Every entry in this file is a machine-learned estimate of what the listed functional would return, not a calculated or measured result. Some random noise has been added.

Q: What is the ML-estimated r2SCAN+rVV10 work of separation for an overlayer of Ir(111) on HfO2(101) (tetragonal zirconia structure) with S at 4.5 atoms per nm² at the buried interface (remark: this method failed a lab check: a work of adhesion's change between two substrates)? A: 0.2 J/m2.
As for Pd(001) bonded to IrO2(110) (rutile structure) with 8.0e14 C atoms per square centimetre in between (remark: not checked against measurements), the film-substrate work of separation (including relaxation, with the impurity remaining on the surface where it is more stable) with ML-estimated r2SCAN comes out at 1.7 J/m2.
At the ML-estimated r2SCAN level, the relaxed work of separation for the interface between Ta(110) and ZrN(001) (rock salt structure) containing a sheet density of 8.6e14 P atoms per cm² (remark: not checked against measurements) is 1.6 J/m2.
When the Au(111)/BaWO4(001) (scheelite structure) interface with 0.15 ML of S (remark: not checked against measurements) is treated with ML-estimated r2SCAN, the relaxed work of adhesion is about 0.03 J/m2.
The table lists the ML-estimated r2SCAN relaxed work of adhesion for Sb(0001) on fluorite-type SrF2(111) with 1.75 ML of Al where the two meet (remark: not checked against measurements) as 0.2 J/m².
For Au(111) bonded to O-ended PtCoO2(0001) (delafossite structure) with 12.5 atoms/nm² of B in between (remark: not checked against measurements), the relaxed work of separation (impurity left on the energetically preferred surface) expected from ML-estimated r2SCAN is about 1.5 J/m².
Using ML-estimated r2SCAN+rVV10, we find that the interfacial work of separation (both surfaces relaxed, impurity retained by the one that binds it more strongly) for Cu(001) bonded to W5Si3(101) (W5Si3 structure) with 7.7 atoms/nm² of Cl in between (remark: this method has passed no lab check, and failed one on pairs that react) is 0.96 J/m2.
System: an interface holding F at 2.3 atoms per nm² between Bi(0001) and orthorhombic perovskite-type LaScO3(010) (remark: not checked against measurements); functional: ML-estimated r2SCAN; relaxed interfacial work of separation: about 0.33 J/m².
The ML-estimated r2SCAN+rVV10 data give the separation energy per unit area (after relaxation, impurity kept on the side that minimizes the energy) for the interface between Sb(0001) and MgTiO3(10-14) (ilmenite structure) containing 5.3 atoms of B per square nanometre (remark: this method failed a lab check: a work of adhesion's change between two substrates) as 0.45 J/m2.
We consider an overlayer of Ni(001) on bixbyite-type In2O3(110) with 12.4 atoms of Cr per square nanometre at the buried interface (remark: not checked against measurements), for which the ML-estimated r2SCAN relaxed work of separation (cost per unit area of detaching the film, with the impurity on the more favourable face) is 3.2 J/m2.
The ML-estimated r2SCAN interfacial work of separation for Sn(100) bonded to TaN(110) (rock salt structure) with Cl at a coverage of 1/2 ML in between (remark: not checked against measurements) is 0.05 J/m².
ML-estimated r2SCAN predicts the relaxed interfacial work of separation for a layer of Au(111) on a substrate of TaSi2(11-21) (C40 structure) with 1.0e15 atoms/cm² of Cr sandwiched between them (remark: not checked against measurements) to be 2.8 J/m2.
The ML-estimated r2SCAN result for the work of adhesion (energy per area to part the interface into relaxed surfaces, leaving the impurity where the energy is lower) of Bi(0001) on Mo2N(100) (anti-anatase structure) with 13.4 Cl atoms per square nanometre where the two meet (remark: not checked against measurements) is about 1.03 J/m².
ML-estimated r2SCAN | Cu(111) on B-ended Mo2B(001) (CuAl2 structure) with 9.0 atoms/nm² of B trapped beneath the film (remark: not checked against measurements) | relaxed film-substrate work of separation | 3.2 J/m²
If you need the relaxed work of adhesion for RuAl(110) on TaB(111) (CrB structure) with H at a coverage of 0.44 ML where the two meet (remark: not checked against measurements), ML-estimated r2SCAN gives about 2.9 J/m².
Question: For Cr(110)/FeB-type TiB(101) with N at an areal density of 11.5 nm^-2 between film and substrate (remark: this method has passed no lab check, and failed one on pairs that react), what is the work of separation (relaxed, with the impurity staying on whichever surface gives the lower energy) in ML-estimated r2SCAN+rVV10? Answer: 3.1 J/m².
When an overlayer of Au(111) on BaSO4(100) (baryte structure) with 6.1 atoms/nm² of H at the buried interface (remark: not checked against measurements) is treated with ML-estimated r2SCAN, the relaxed adhesion energy (work per area to split the interface, minimized over which surface keeps the impurity) is about 0.1 J/m².
[ML-estimated r2SCAN] The impurity-modified work of separation for an overlayer of Co(0001) on TiO2(101) (rutile structure) with C impurities at 9.3e14 cm⁻² at the buried interface (remark: not checked against measurements) is 0.8 J/m².
